Machine-learning estimates, not calculations

| compound | system | method | remark | transition level above valence band (+1/-1) [eV] |
|---|---|---|---|---|
| baddeleyite-type hafnium oxide | Br-Sn pair (Br_O–Sn_Hf) | ML-estimated hybrid DFT (HSE06) | shallow levels aren't counted | 4.23 |